Estimated by a model fitted to DFT

According to ML-estimated HSE06, a Sb atom occupying a Ge site beside Ga on the Ge site in germanium has a Fermi-level-dependent binding energy at mid-gap of 0.44 eV.